{"compound": "amorphous In0.61Si0.39O1.695", "method": "ML-r2SCAN+rVV10", "remark": "a learned potential made the glass", "formation energy [eV/atom]": -2.27}